ML-hybrid DFT (HSE06) gives Mg5 N5 Nb1 (C2/m) an estimated band gap Eg of 1.65 eV.